Approximate values from a learned model for real and hypothetical materials

MgBa7S8 (space group P3m1), K substituting for Ba by ML-r2SCAN, against HSE06's band edges → defect's deepest level, from the nearer band edge 0.67 eV
ZnGeP2 (space group I-42d), Ga on P's site by ML-r2SCAN, against HSE06's band edges → defect's deepest level, from the nearer band edge 0.74 eV
HfO2 (space group P21/c), Sc substituting for Hf by ML-r2SCAN, against HSE06's band edges → defect's deepest level, from the nearer band edge 0.84 eV
Bi2Mo3O12 (space group P21/c), Mg on Bi's site by ML-r2SCAN, against HSE06's band edges → defect's deepest level, from the nearer band edge 0.74 eV